ML-r2SCAN with HSE06 band edges predicts that the interface between V2AlC and GaN(10-10) (remark: this method failed a lab check) has a Schottky barrier Φ_n of 0.7 eV.

ML-r2SCAN+rVV10 predicts that bilayer VRuTe4 (remark: this method failed a lab check) has a reversible work of separation per unit interface area of 0.38 J/m².

ML-r²SCAN predicts that the (001) surface of CaMnPt6Al2 (I4/mmm) has an E_vac − E_F of 2.6 eV.

an ML model of the study of adsorption in HSE06+D4 (starting from r2SCAN's structures) gives the (100) surface of Nd2InSn2SbN6 (Cmc21) an adsorption energy ΔE_H calculated with HSE06+D4 of -0.7 eV.

ML-r2SCAN+U gives Ni5TiCaCs2O11 (P-3m1, #164) a ΔH_f of -1.7 eV per atom.

ML-r²SCAN gives Mg7Hf9GeN18 (P-3, #147) (at 300 K) a lattice thermal conductivity κ_pure of isotopically pure material of 7 W m⁻¹ K⁻¹.

ML-r2SCAN+rVV10 predicts that Ba(OH)Cl·2H2O (P4/nmm, #129) has a predicted E_gap of 5.7 eV.

ML-r2SCAN+rVV10 predicts that cubic Ni(111) deposited on orthorhombic Ag5SbS4(110) (remark: this method failed a lab check) has a work of separation (WoS) of 2.0 J/m².

ML-r2SCAN with HSE06 band edges predicts that the interface between HfSi2 and diamond(111) (remark: this method failed a lab check) has a Schottky barrier Φ_n of 4.0 eV.

ML-r²SCAN predicts that Ga2RuZr6 (P-62m, #189) has an intraband plasma frequency of 3.4 eV.

ML-r2SCAN+U predicts that the PrSr2SbO6 (001) surface (P21/c, #14) (remark: 4f levels left out) has a valence band maximum below the vacuum level of 4.7 eV.

ML-r²SCAN gives InAuHf2 (P4/mmm, #123) a shear modulus of 52 GPa.

ML-r2SCAN+U predicts that RhRbP2O7 (P21/c, #14) has a hole mass of 6 m₀.

ML-r²SCAN predicts that a neutral Ti vacancy defect (Vac_{Ti}) in Ni4TiHf2Sb4 (I-42m, #121) (Ti-rich) has a formation energy E_f of 3.4 eV.

ML-r2SCAN+rVV10 gives Tl3Bi2Br9 (P321) a hole mass of 1.3 m₀.

ML-r²SCAN gives the GaLiGe2N4 (110) surface (I-4, #82) (from the bulk band edges) a valence band maximum below the vacuum level of 6.2 eV.

ML-r²SCAN gives PbNi7Cs9F27 (I4/mmm, #139) (remark: without LO-TO splitting) a top zone-centre optical mode of 492 cm⁻¹.

ML-r2SCAN+rVV10 gives SnS monolayer contacted by TaC(100) an unrelaxed work of separation W_sep of 0.8 J/m².

ML-r²SCAN predicts that a-Ge22Si33Sb13Se32 (remark: a learned potential made the glass) has a static relative permittivity ε_r of 15.

ML-r²SCAN gives the (010) surface of CaBN (Cmcm) an E_vac − E_F of 2.1 eV.

ML-r2SCAN+rVV10 with HSE06 band edges gives a trigonal PtSe2(0001)/SiC(110) [F-43m] Schottky contact (remark: this method failed a lab check) a Schottky barrier Φ_n of 0.6 eV.

ML-r2SCAN+rVV10 predicts that a-(In2O3)0.299(SnO2)0.442(ZrO2)0.143(HfO2)0.117 (remark: a learned potential made the glass) has a Young's modulus of 120 GPa.

ML-r2SCAN+rVV10 with HSE06 band edges gives PdS2 monolayer contacted by VSe2 (remark: this method failed a lab check) a Schottky barrier Φ_n of 1.2 eV.

ML-r2SCAN+rVV10 gives HfF2 (P63/mmc, #194) (temperature: 300) a lattice contribution to the thermal conductivity at 300 K (directional average, single isotope per element, r2SCAN + BTE) of 38 W m⁻¹ K⁻¹.

ML-r²SCAN gives Ti6Nb2CoIr2Pd (P-3m1) a ΔH_f of -0.6 eV per atom.

ML-r²SCAN predicts that Ni2SiSb (Pmma) has a shear modulus of 51 GPa.

ML-HSE06 + spin-orbit coupling gives the InAs1−xPx (x = 0.5625)/GaAs1−xSbx (x = 0.9375) interface, strained to AlAs0.25Sb0.75 (001) (remark: this method failed a lab check) a conduction-band offset (second layer minus the first layer) of 0.6 eV.

ML-r²SCAN gives a neutral Pt vacancy defect (Vac_{Pt}) in CdPtGe (P4/nmm, #129) (Pt-rich) a formation energy E_f of 1.5 eV.

ML-r²SCAN predicts that the AgZr3Si (001) surface (Cmcm, #63) has an E_vac − E_F of 3.8 eV.

ML-r2SCANh gives Sn2CaO5 (Cmcm, #63) a static dielectric constant ε_0 of 10.

ML-RPBE gives the PtIrNi2 (102) surface (P4/mmm, #123) a ΔE_ads(CH3) at the RPBE level of 0.7 eV.

ML-r2SCAN+rVV10 gives SnFe7In4Hf4 (I4/mmm, #139) a shear modulus of 60 GPa.